Estimates from a network trained on simulations (not first-principles results)

[ML-DFT (r2SCAN)] largely disordered BaZr on an a-Al2O3 substrate (remark: a learned potential made the glass): rigid work of separation = 3.0 J m-2
[ML-DFT (r2SCAN)] CaOsP2 (space group Pnma): E_f = -0.8 eV per atom
[ML-DFT (r2SCAN)] SrNd3Hf3SbO14 (space group P3121), temperature: 300: average LTC at 300 K excluding isotope scattering, from r2SCAN Boltzmann transport calculations = 1.6 W/m·K
[ML-hybrid DFT (HSE06)] BaSe (space group Pc), Rh on Se's site (remark: further charges may be stable): E(-1/0) - E_VBM = 1.7 eV
[ML-DFT (r2SCAN)] monoclinic calcium pyroniobate (Ca2Nb2O7) (space group C2/m), (201) face: surface energy σ = 0.8 J m-2
[ML-r2SCAN+rVV10] monoclinic PtSnS4 (space group C2/m): hole effective mass = 0.9 m0
[ML-hybrid DFT (HSE06)] Sr3Ga2P4 (space group C2/c), P vacancy (remark: further charges may be stable): E(0/+1) - E_VBM = 0.9 eV
[ML-hybrid DFT (HSE06)] monoclinic La2P2Se6 (space group P21/c), vacancy on the selenium sublattice (remark: further charges may be stable): E(0/+1) - E_VBM = 0.5 eV